Surrogate-model predictions for possibly hypothetical materials.

When a Nb(110) contact to monolayer phosphorene is calculated with ML-r2SCAN+rVV10 with HSE06 band edges (remark: this method failed a lab check), the n-type Schottky barrier height is 0.60 eV.

When an Os(10-10) contact to monolayer PdS2 is calculated with ML-r2SCAN+rVV10 with HSE06 band edges (remark: this method failed a lab check), the n-type Schottky barrier height is 1.02 eV.

When an Ir(110) contact to monolayer α-In2Se3 (octahedral In down) is calculated with ML-r2SCAN+rVV10 with HSE06 band edges (remark: this method failed a lab check), the n-type Schottky barrier height is -0.27 eV.

We ran ML-r2SCAN+rVV10 with HSE06 band edges on a Zr(10-10) contact to monolayer antimonene (remark: this method failed a lab check) and found that its n-type Schottky barrier height is 1.25 eV.

When monolayer MoSi2N4 on Ni(111) is calculated with ML-r2SCAN+rVV10 with HSE06 band edges (remark: this method failed a lab check), the n-type Schottky barrier height is 0.23 eV.

When a TiN(100) contact to monolayer MoS2 is calculated with ML-r2SCAN+rVV10 with HSE06 band edges (remark: this method failed a lab check), the n-type Schottky barrier height is 0.13 eV.

When monolayer SnO on TaS2 is calculated with ML-r2SCAN+rVV10 with HSE06 band edges (remark: this method failed a lab check), the n-type Schottky barrier height is 3.28 eV.

We ran ML-r2SCAN+rVV10 with HSE06 band edges on monolayer GaS on Rh(110) (remark: this method failed a lab check) and found that its n-type Schottky barrier height is 0.97 eV.